Approximate values from a learned model (not calculations).

With ML-r2SCAN, we obtain for a neutral Sb vacancy defect in cubic As7 In8 Sb1 (F-43m, cubic) (Sb-rich) an E_form of 2.40 eV.
Calculations on a neutral S vacancy defect in triclinic Cs2 Ge1 S4 Sn1 (P-1, triclinic) (S-rich) with ML-r2SCAN+rVV10 yield an E_form of 1.77 eV.
With ML-HSE06, we obtain for monoclinic Br3 Cs1 Zn1 (C2/m, monoclinic) a predicted energy gap of 4.92 eV.
With ML-r2SCAN, we obtain for monoclinic yttrium orthoniobate (C2/c, monoclinic) a low-frequency dielectric constant of 20.0.
Calculations on orthorhombic Ga1 Pd3 (Pnma, orthorhombic) with ML-r2SCAN yield a formation energy per atom of -0.48 eV atom⁻¹.
With ML-r2SCAN with HSE06's shift, we obtain for amorphous Ti-As (25 at.% As, balance Ti) (remark: a learned potential made the glass; this method failed a lab check) a predicted Tauc gap of 2.97 eV.
With ML-HSE06, we obtain for Ni3Sb4O6F6 (I-43m) an optical dielectric constant of 3.48.
With ML-r2SCAN+rVV10, we obtain for K3AgBAs6F27 (P21/c) (at 300 K) a κ_lat without phonon-isotope scattering of 0.44 W/mK.
Calculations on the ScNi/O-terminated diamond(111) interface with ML-r2SCAN with HSE06 band edges (remark: this method failed a lab check) yield an electron barrier height of 3.97 eV.
With ML-r2SCAN, we obtain for cubic Al1 Bi2 Hf6 (Im-3m, cubic) a predicted energy gap of 0.00 eV.
With ML-r2SCAN with HSE06 band edges, we obtain for F on the Se site in cubic Mg1 Se2 (Pa-3, cubic) (remark: further charges may be stable) an ε(0/-) − Ev of 0.84 eV.
Calculations on the Pb-terminated tetragonal perovskite-structured PbTiO3(100)/Os(0001) interface with ML-r2SCAN+rVV10 (remark: this method failed a lab check) yield an ideal work of separation (W_sep) of 1.04 J m-2.
Calculations on amorphous Al58Si30Ta12 oxide with an ML model of a learned potential yield a ρ of 3.34 g/cm3.
Calculations on fluorite CaF2(111) deposited on β′-TaRu(110), lattice match 3 with ML-r2SCAN+rVV10 (remark: this method failed a lab check) yield a separation work of 1.15 J m-2.
Calculations on orthorhombic P2O5(100) deposited on tetragonal Mo5Ge3(110) with ML-r2SCAN+rVV10 (remark: this method failed a lab check) yield a separation work of 0.45 J m-2.
Calculations on amorphous Si0.73La0.19Ti0.08O1.9 with an ML model of a learned potential yield a ρ of 3.05 g/cm3.
Calculations on a neutral Cu vacancy in Cu2CdSnTeSe3 (Cm) (Cu-rich) with ML-r2SCAN+rVV10 yield an E_form of 0.25 eV.
Calculations on monoclinic Ir1 Pd1 Ti1 Zr1 (P2/m, monoclinic) with ML-r2SCAN yield a direction-averaged coefficient of linear thermal expansion (CLTE) at room temperature of 8.9 10⁻⁶/K.
With ML-BEEF-vdW, on RPBE's structures, we obtain for the (10-10) surface plane of hexagonal Bi1 Sc2 Sn1 (P-6m2, hexagonal) an energy of adsorption Ead of hydrogen at the BEEF-vdW level of -0.38 eV.
Calculations on a tetragonal Sr2ZnN2(001)/tetragonal CdZnTe2(001) [zincblende (100)] stack with ML-r2SCAN+rVV10 with HSE06 band edges yield a valence band discontinuity ΔEv (positive if higher in Sr2ZnN2) of 0.42 eV.
With ML-r2SCAN, we obtain for the (01-18) surface plane of rhombohedral P1 Y2 (R-3m, rhombohedral) a surface energy γ of 0.93 J m-2.
With ML-r2SCAN+rVV10 with HSE06 band edges, we obtain for Fm-3m LaH2(111) on I4/mmm Bi2O2Se(103) (remark: this method failed a lab check) an electron barrier height of -0.70 eV.
With ML-r2SCAN, we obtain for ZrNb in contact with a-ZrO2 (remark: a learned potential made the glass; this method failed a lab check) a WF_eff of 3.76 eV.
With ML-r2SCAN, we obtain for orthorhombic B8 Pt5 Ti3 W5 (Immm, orthorhombic) a room-temperature resistivity of 53 micro-ohm cm.
With ML-r2SCAN, we obtain for the (100) surface plane of monoclinic Ba1 Cd4 Hf8 In6 Y1 (C2/m, monoclinic) an electron work function of 2.71 eV.
With ML-r2SCAN, we obtain for TaNi2 on 4H-SiC(0001) an interface energy per unit area of 1.62 J m-2.
Calculations on a neutral N vacancy defect in cubic B1 N3 Ti4 (Pm-3m, cubic) (N-rich) with ML-r2SCAN yield an E_form of 3.23 eV.
Calculations on RuAl on CdZnTe2(001) with ML-r2SCAN yield an interface energy per unit area of 1.03 J m-2.
Calculations on RbAlO2 (Pbca) with ML-HSE06 yield a predicted energy gap of 5.68 eV.
With ML-r2SCAN with HSE06 band edges, we obtain for YNi3 on AlGaN2(0001) (remark: this method failed a lab check) an electron barrier height of 1.61 eV.
With ML-r2SCAN, we obtain for Cr and Si on each other's sites in Cr2MnSiC (Cmcm) (charge: 0) a defect formation energy E_form of a closely spaced antisite pair of 2.33 eV.
Calculations on trigonal Cd6 K1 Sc1 Te8 (P-3m1, trigonal) with ML-GW (G0W0 from HSE06) yield a predicted energy gap of 2.18 eV.